Estimates, from a fitted model

ML-estimated elastic constant C44 [GPa]:
Al0.4Mn3.6 103
V3As7 88
Ag0.92Cu0.08 50
Cd2Sn 16.2
Se3Co7 45.5
V3Cu5 80
Mn0.95O0.25Te0.75 18.0
I2ORb4 4.81
Al0.35Pt3.65 89
Ti0.99Co0.01O2 104
Mg0.99Mn0.01O2H2 21.8
Nd2GaAsO7 62
NiMg0.2Nb0.8O3 72
Ta0.94W0.06 83
LiNb0.98Ta0.02O3 62
La0.95Mn0.05 (Fm-3m) 15.8
As3Sb6Te 28.9
CrCoPt (No. 225) 130
LuFe2Ga2C 62
Sn0.77Ni0.23O2 83
Nd2Ti2Se7 30.3
In0.75Ga0.25N 60
Nb0.14Mo0.86 105
MgRuO3 78